Surrogate-model predictions

film of Cr2AlC(0001) on Te2O5(10-1) by surrogate r2SCAN+rVV10 (remark: this method failed a lab check: work of separation) -> work of separation 3.6 J/m²
Fm-3m TiC(100) on P63/mmc Ta2AlC(0001) by surrogate r2SCAN+rVV10 -> work of separation 4.4 J/m²
film of NdBO3(101) on Sr4As2O(001) by surrogate r2SCAN+rVV10 -> work of separation 1.2 J/m²
film of HoRh(111) on RbLuS2(0001) by surrogate r2SCAN+rVV10 (remark: this method failed a lab check: work of separation) -> work of separation 0.4 J/m²
P-6m2 MoP(10-10) on P-3m1 Sm2O2S(0001) by surrogate r2SCAN+rVV10 (remark: this method failed a lab check: work of separation) -> work of separation 1 J/m²
film of LiPb(01-12) on trigonal SiO2(10-11) by surrogate r2SCAN+rVV10 (remark: this method failed a lab check: work of separation) -> work of separation 1.9 J/m²
film of LuMg(110) on HfSiO4(101) by surrogate r2SCAN+rVV10 (remark: this method failed a lab check: work of separation) -> work of separation 2.2 J/m²
film of InOF(101) on PbSe(110) by surrogate r2SCAN+rVV10 -> work of separation 0.8 J/m²
Al3Sc(111)/MgTiO3(10−14) stack by surrogate r2SCAN+rVV10 (remark: this method failed a lab check: a work of adhesion's change between two substrates) -> work of separation 1.2 J/m²
film of Cu(100) on V2AlC(0001) by surrogate r2SCAN+rVV10 -> work of separation 4.4 J/m²
film of Nb2Se3(10-1) on LaScO3(001) by surrogate r2SCAN+rVV10 (remark: this method failed a lab check: work of separation) -> work of separation 0.9 J/m²
film of ZnTe(110) on InGaAs2(001) [zincblende (100)] by surrogate r2SCAN+rVV10 -> work of separation 0.5 J/m²
film of Hf3Ge(100) on Cu3TaS4(100) by surrogate r2SCAN+rVV10 (remark: this method failed a lab check: work of separation) -> work of separation 2.4 J/m²
film of Ti2InN(0001) on BaNbO3(100) by surrogate r2SCAN+rVV10 -> work of separation 2.7 J/m²
Pm-3m HoRh(100) on Im-3m Ta(110) by surrogate r2SCAN+rVV10 -> work of separation 4.7 J/m²
film of Ni2Si(100) on SrO2(001) by surrogate r2SCAN+rVV10 (remark: this method failed a lab check: work of separation) -> work of separation 2.7 J/m²